Calculated results with some random noise added

Formula; Symmetry; Case; Method; Remark; Result
α-Al2O3; -; Ca on the Al sublattice next to C at a site normally held by O; approximate HSE06; "C_O–Ca_Al(+5) may not be converged; C_O(+6) may not be converged"; binding energy evaluated at the valence band's top 3.43 eV
monoclinic HfO2; P21/c; F_O-Zr_Hf complex; approximate HSE06; -; ε(0/-1) referenced to the valence band edge 5.54 eV
3C-SiC; -; complex of the C monovacancy and P occupying one Si site at nearest-neighbour separation; approximate HSE06; -; fixed-charge binding energy for P_Si(+1) + v_C(0) + e⁻ → P_Si–v_C(0) 0.97 eV
monoclinic ZrO2; -; Ge_Zr-N_O pair; approximate HSE06; -; binding energy of the pair in charge state -3 -0.35 eV